Approximate values: calculated results with some random noise added.

According to approximate hybrid DFT (HSE06), the 3D migration barrier for vacancy-assisted diffusion of substitutional Be on Ca sites in fluorite-type calcium difluoride (q=-2) equals 1.99 eV.
The approximate DFT (r2SCAN) result for the 3D migration barrier of Cl_i diffusion in zincblende indium monophosphide (q=-1) is 1.27 eV.
Here the migration energy in the (0 0 1) plane for Fe_i diffusion in 4H-carborundum (q=+2) (remark: At the highest saddle the closed shell isn't the lowest electronic state; If the spin changes on the way, to 4 unpaired electrons, the barrier in r2SCAN could be as low as 2.48 eV; If the spin changes on the way, to 4 unpaired electrons, the barrier in HSE06 could be as low as 2.27 eV; If the spin changes on the way, to 2 unpaired electrons, the barrier in r2SCAN in the smaller cell could be as low as 2.63 eV) is given by approximate DFT (r2SCAN) as about 3.33 eV.
Checked the approximate hybrid DFT (HSE06) migration energy in the (0 0 1) plane for vacancy-assisted diffusion of substitutional Cl on O sites in rhombohedral lithium metatantalate (q=+3) (remark: The guest and the vacancy have formal charges of one sign, so they may repel, and be kept together only by the definition) and got about 1.3 eV.
Approximate DFT (r2SCAN) | La migration by the vacancy mechanism in GaP (F-43m, zinc-blende, on Ga's site, paired with a vacancy of Ga, charge -3) (remark: The r2SCAN search in 216 sites also met a path whose top is at only about 2.2 eV) | 3D migration barrier | about 2.77 eV
If approximate DFT (r2SCAN) is used for Ru migration by the interstitial mechanism in AlN (P63mc, wurtzite, charge +1, unpaired electrons: 1) (remark: r2SCAN's barrier changed by +0.38 eV from the smaller supercell to the larger, so it may not be converged in the cell's size; The lowest form's or the saddle's largest moves, in the smaller cell and then in HSE06, add up to over 0.8 Å, so HSE06's value is less sure), the resulting migration energy in the (0 0 1) plane is about 1.48 eV.
Note that the approximate DFT (r2SCAN) migration energy in the (0 0 1) plane for S_i diffusion in bulk 2H-tungsten(IV) selenide (q=0) is 1.40 eV.
Our approximate hybrid DFT (HSE06) estimate of the 3D migration barrier for Au_i diffusion in ordered zincblende SiGe (q=+1) is about 0.0 eV.
The Em along [0 0 1] for Ni_i diffusion in polar orthorhombic hafnium(IV) oxide (q=+2, unpaired electrons: 2), according to approximate hybrid DFT (HSE06), is about 2.73 eV.
Entry for vacancy-assisted diffusion of substitutional Ag on Ti sites in C54 titanium disilicide: approximate DFT (r2SCAN) Em along [0 1 1] = 4.92 eV.
Result for Ge_i diffusion in rutile tin(IV) oxide (q=+4), approximate hybrid DFT (HSE06) level, Em along [0 0 1]: 0.4 eV.
For Fe_i diffusion in orthorhombic yttrium(III) fluoride (q=0, unpaired electrons: 2) (remark: The lowest form's or the saddle's largest moves, in the smaller cell and then in HSE06, add up to over 0.8 Å, so HSE06's value is less sure), we find the approximate hybrid DFT (HSE06) Em along [0 1 0] to be 0.7 eV.
